Machine-learning estimates, not calculations

## cubic Ni3Si(100) grown on cubic Ca(100)
surrogate r2SCAN+rVV10 results
work of separation: 2.6 J m⁻²

## rhombohedral B6O(0001) grown on rhombohedral SmSI(0001)
surrogate r2SCAN+rVV10 results
work of separation: 0.49 J m⁻²

## tetragonal TiAl(110) grown on cubic LiCl(100)
surrogate r2SCAN+rVV10 results
remark: this method failed a lab check: work of separation
work of separation: 0.43 J m⁻²

## P63/mmc Mg(10-10) on Pnma GdScO3(100)
surrogate r2SCAN+rVV10 results
remark: this method failed a lab check: work of separation
work of separation: 1.28 J m⁻²

## cubic V(110) grown on tetragonal Ir3Si(110)
surrogate r2SCAN+rVV10 results
work of separation: 6.59 J m⁻²

## Mg(0001) on TiO2(110) (brookite structure)
surrogate r2SCAN+rVV10 results
remark: this method failed a lab check: a work of adhesion's change between two substrates
work of separation: 1.45 J m⁻²

## Ta-terminated Ta2AlC(0001) (211 MAX structure)/TiAl(101) interface
surrogate r2SCAN+rVV10 results
remark: this method has passed no lab check, and failed one on pairs that react
work of separation: 4.42 J m⁻²

## orthorhombic PdSi(011) grown on orthorhombic Ni2Si(100)
surrogate r2SCAN+rVV10 results
work of separation: 3.2 J m⁻²

## rhombohedral RbLuO2(0001) grown on tetragonal ThOTe(001)
surrogate r2SCAN+rVV10 results
work of separation: 0.31 J m⁻²

## Fm-3m ZrB12(100) on Pa-3 SrN2O6(100)
surrogate r2SCAN+rVV10 results
remark: this method failed a lab check: work of separation
work of separation: 0.91 J m⁻²

## P63/mmc Hf(10-11) on I4/mmm MoSi2(001)
surrogate r2SCAN+rVV10 results
work of separation: 4.21 J m⁻²

## tetragonal WB(001) grown on tetragonal K2HgO2(001)
surrogate r2SCAN+rVV10 results
remark: this method failed a lab check: work of separation
work of separation: 0.54 J m⁻²

## cubic PrH2(111) grown on orthorhombic Nb5B6(010)
surrogate r2SCAN+rVV10 results
work of separation: 2.66 J m⁻²

## P6/mmm ThIr5(11-21) on Pm-3m ErMg(111)
surrogate r2SCAN+rVV10 results
work of separation: 4.28 J m⁻²

## P4/mmm K2PdCl4(100) on Cmcm AgCuS(100)
surrogate r2SCAN+rVV10 results
work of separation: 0.26 J m⁻²

## hexagonal ZrB2(10-11) grown on TaN(10-11) [P-62m]
surrogate r2SCAN+rVV10 results
work of separation: 3.35 J m⁻²

## orthorhombic Mg2PN3(100) grown on orthorhombic SiS2(100)
surrogate r2SCAN+rVV10 results
work of separation: 0.33 J m⁻²

## hexagonal Nb2GaC(0001) grown on cubic GaN(111)A
surrogate r2SCAN+rVV10 results
remark: this method failed a lab check: work of separation
work of separation: 5.09 J m⁻²

## cubic ScAl3(111) grown on cubic ThRh3(111)
surrogate r2SCAN+rVV10 results
work of separation: 4.02 J m⁻²

## cubic LaCd(110) grown on rhombohedral BaTiO3(11-20)
surrogate r2SCAN+rVV10 results
remark: this method failed a lab check: work of separation
work of separation: 2.29 J m⁻²

## cubic TiRu(110) grown on cubic Mo3Si(110)
surrogate r2SCAN+rVV10 results
work of separation: 4.56 J m⁻²

## hexagonal V2GaC(0001) grown on cubic V3Sn(100)
surrogate r2SCAN+rVV10 results
work of separation: 4.64 J m⁻²

## P-4m2 AlInP2(001) [zincblende (100)] on Cmc21 Rb2Se3(010)
surrogate r2SCAN+rVV10 results
work of separation: 0.57 J m⁻²

## tetragonal MgF2(101) grown on hexagonal BeO(10-10)
surrogate r2SCAN+rVV10 results
work of separation: 1.5 J m⁻²

## cubic Au(111) grown on cubic ScS(100)
surrogate r2SCAN+rVV10 results
work of separation: 1.82 J m⁻²

## R-3m Pt3Te4(0001) on P63/mmc Nd(0001)
surrogate r2SCAN+rVV10 results
work of separation: 2.05 J m⁻²

## P213 PtAl(110) on P213 RhSi(110)
surrogate r2SCAN+rVV10 results
work of separation: 3.83 J m⁻²

## cubic KMgF3(100) grown on tetragonal Ba2SnO4(001)
surrogate r2SCAN+rVV10 results
work of separation: 2.03 J m⁻²

## rhombohedral TlBiS2(10-14) grown on tetragonal SrHBr(001)
surrogate r2SCAN+rVV10 results
work of separation: 0.44 J m⁻²

## orthorhombic Y4C5(010) grown on orthorhombic Ni2Ge(001)
surrogate r2SCAN+rVV10 results
work of separation: 3.88 J m⁻²

## tetragonal MnO2(100) grown on cubic GeTe(110)
surrogate r2SCAN+rVV10 results
work of separation: 1.04 J m⁻²

## cubic Cu3Au(111) grown on hexagonal Na3Sb(0001)
surrogate r2SCAN+rVV10 results
remark: this method failed a lab check: work of separation
work of separation: 0.9 J m⁻²